Approximate values from a learned model for materials that may not exist

ML-DFT-r2SCAN run on orthorhombic ZrWN2 [Pnma], neutral missing N atom (VN), in the nitrogen-rich limit finished: ΔEf = 1.97 eV
ML-r2SCAN+rVV10 run on CuPd(110) on top of Mo-terminated molybdenum diboride (0001) (remark: this method failed a lab check) finished: interfacial cleavage energy = 4.49 J/m^2
ML-r2SCAN+rVV10 run on monoclinic C16H12CdN6O4 [C2/c] finished: mh* = 10.0 m0
ML-DFT-r2SCAN run on trigonal BeCAs2 [P3221] finished: average linear thermal expansion coefficient at 300 K = 6.5 ×10⁻⁶ K⁻¹
ML-r2SCAN+rVV10 run on hexagonal DyOs2 [P63/mmc], (10-10)-oriented surface finished: surface energy σ = 2.52 J/m^2
ML-DFT-r2SCAN run on tetragonal Ba4ZnGa3 [P4/mmm], (1 0 0)-oriented surface finished: work function φ = 2.84 eV
ML-DFT-r2SCAN run on triclinic La4MgTi3C12 [P-1], neutral missing C atom (VC), in the carbon-rich limit finished: ΔEf = 0.87 eV
ML-DFT-r2SCAN run on orthorhombic Gd4Mg5GeO13 [C2221] finished: total (electronic + ionic) dielectric constant = 16.6
ML-r2SCAN+rVV10 run on triclinic YSc2Ge6SbTe12 [P-1] (remark: without LO-TO splitting) finished: highest phonon wavenumber at q = 0 (without LO–TO splitting) = 212 1/cm
ML-DFT-HSE06 run on monoclinic C8H10Cl2MnN4O2 [C2/c], (1 0 0)-oriented surface, from the bulk band edges finished: ionisation energy = 5.44 eV
ML-DFT-r2SCAN run on RhCu2 [Cm], (010) surface finished: adsorption energy E_ads of S at the r2SCAN level = -2.14 eV
ML-r2SCAN+rVV10 run on amorphous Al2O3–SiO2–SrO (41.8 mol% Al2O3, 48.2 mol% SiO2, 9.9 mol% SrO) (remark: a learned potential made the glass) finished: modulus of elasticity in tension = 101 GPa
ML-DFT-r2SCAN run on Hf5Si3/silicon(111), with O segregated at the interface finished: specific interfacial energy = -0.37 J/m^2
ML-r2SCAN+rVV10 run on tantalum(110) on top of Ta-terminated ditantalum nitride (0001) (remark: this method failed a lab check) finished: interfacial cleavage energy = 5.86 J/m^2
ML-r2SCAN with HSE06 band edges run on tetragonal CaSeO4 [I41/a], Li at an interstitial site (Li_{i}) (remark: further charges may be stable) finished: (0/+1) thermodynamic transition level above the valence band edge = 4.38 eV
ML-DFT-HSE06 run on monoclinic Mg2CdTe3 [Cm], Te antisite on the Cd site (TeCd) (remark: further charges may be stable) finished: (0/+1) thermodynamic transition level above the valence band edge = 0.72 eV